## Mg₂Ti₇AlN₃ (space group Pnnn)
ML-r²SCAN results
remark: probably metallic, and in good metals electrons carry most of the heat
minimum lattice thermal conductivity: 1.58 W/(m K)

## BaIrCuAl5 (space group Imm2)
ML-r²SCAN results
remark: probably metallic, and in good metals electrons carry most of the heat
minimum lattice thermal conductivity: 0.88 W/(m K)